Surrogate-model predictions

| Compound | Method | Remark | Result |
|---|---|---|---|
| Fm-3m NiSi2 (110)/F-43m ErAuSn (110) junction | estimated r2SCAN+rVV10 | this method failed a lab check: work of separation | separation work 2.2 J m⁻² |
| I-42d CdSiAs2 (110)/Fm-3m Li2Te (111) junction | estimated r2SCAN+rVV10 | - | separation work 0.3 J m⁻² |
| Fd-3m ZrW2 (100)/P63/mcm Nb5N6 (10-10) junction | estimated r2SCAN+rVV10 | - | separation work 4.9 J m⁻² |
| Ibam Ba2ZnBi2 (010)/Fm-3m Rb2PtCl6 (100) junction | estimated r2SCAN+rVV10 | - | separation work 0.4 J m⁻² |
| Pm-3m VTc (111)/R-3m Bi4Te3 (10-14) junction | estimated r2SCAN+rVV10 | this method failed a lab check: work of separation | separation work 3.1 J m⁻² |
| I4/mmm Bi2O2Se(112) on Fm-3m AgBr(111) | estimated r2SCAN+rVV10 | - | separation work 0.7 J m⁻² |
| Pm-3m ZrRh3 (100)/Pm-3m Cu3Au (110) junction | estimated r2SCAN+rVV10 | - | separation work 3.9 J m⁻² |
| Pm-3m LaPd3 (111)/P-3m1 La2O3 (0001) junction | estimated r2SCAN+rVV10 | this method failed a lab check: work of separation | separation work 1.1 J m⁻² |
| Fm-3m TaC (100)/Fm-3m KBr (110) junction | estimated r2SCAN+rVV10 | this method failed a lab check: work of separation | separation work 0.5 J m⁻² |
| P-31m CdAs2O6 (10-12)/F-43m GaAs (110) junction | estimated r2SCAN+rVV10 | - | separation work 0.7 J m⁻² |
| Pnma TiSi (210)/I-42d SiO2 (001) junction | estimated r2SCAN+rVV10 | this method failed a lab check: work of separation | separation work 2 J m⁻² |
| I-42d AgAlSe2 (101)/Fm-3m MnO (100) junction | estimated r2SCAN+rVV10 | - | separation work 1 J m⁻² |
| Pm-3m Fe4N (111)/P63/mmc Zr (0001) junction | estimated r2SCAN+rVV10 | - | separation work 4.5 J m⁻² |
| I4/mmm HfH2 (101)/Pbca ZnAs (001) junction | estimated r2SCAN+rVV10 | this method failed a lab check: work of separation | separation work 1.5 J m⁻² |
| film of Ni (001) on rock salt-structured TaN (110) | estimated r2SCAN+rVV10 | this method has passed no lab check, and failed one on pairs that react | ideal work of separation (W_sep) 4 J m⁻² |
| I4/mcm CoSn2(110) on R-3m Ti8C5(0001) | estimated r2SCAN+rVV10 | - | separation work 3.5 J m⁻² |
| Fm-3m NiSi2 (111)/P3112 V6C5 (0001) junction | estimated r2SCAN+rVV10 | - | separation work 3.3 J m⁻² |
| P63/mmc Co (0001)/Ama2 Sr2GeSe4 (100) junction | estimated r2SCAN+rVV10 | this method failed a lab check: work of separation | separation work 0.9 J m⁻² |
| P6/mmm YSi2 (10-10)/P42/mnm RuO2 (110) junction | estimated r2SCAN+rVV10 | - | separation work 3.1 J m⁻² |
| R3m NiS (11-20)/R-3 ZnTiO3 (10-14) junction | estimated r2SCAN+rVV10 | this method failed a lab check: work of separation | separation work 0.6 J m⁻² |
| P63/mmc Ru(0001) on P63/mcm Sc5Si3(0001) | estimated r2SCAN+rVV10 | - | separation work 3.9 J m⁻² |
| I-42m V3S(101) on C2/m ZnV2O6(001) | estimated r2SCAN+rVV10 | this method failed a lab check: work of separation | separation work 2.4 J m⁻² |
| Pm-3m YbHg (100)/Pm-3n Mo3Si (100) junction | estimated r2SCAN+rVV10 | - | separation work 2.7 J m⁻² |
| Pnma BaH2 (001)/I4/mmm Bi2O2Se (112) junction | estimated r2SCAN+rVV10 | - | separation work 0.9 J m⁻² |